formula & method & remark & contact angle [degrees] \\
\hline
rock salt-structured ZrC (001) covered by Pd (001) & ML-r²SCAN+rVV10 & this method failed a lab check & 58 \\